crystal, space group, method, result
trigonal Zr15WN16(10-10) slab, "P-3m1, no. 164", ML-r²SCAN, adsorption energy of F by r2SCAN -2.69 eV
tetragonal Ni5CuAl4(110) slab, "P4/mmm, no. 123", ML-RPBE, adsorption energy of OOH by RPBE 3.14 eV